Estimated by a model fitted to DFT

Q: What does ML-estimated r²SCAN+rVV10 give for Im-3m Na(111) on Pm-3m AuZn(111)?
A: The work of separation is 1.58 J/m².

Q: What does ML-estimated r²SCAN+rVV10 give for NiSb(0001) (P63/mmc) on top of BeO(10-10) (P63mc) (remark: this method failed a lab check: work of separation)?
A: The work of separation is 1.14 J/m².